Rough figures, taken from calculations and perturbed at random

We ran approximate HSE06 on Nb on Hf's site next to S on O's site in monoclinic HfO2 (remark: some electrons of Nb_Hf–S_O(-2) may be the host's own; a level of Nb_Hf–S_O may be missing) and found that its binding energy when E_F lies at the conduction band's bottom is 0.7 eV.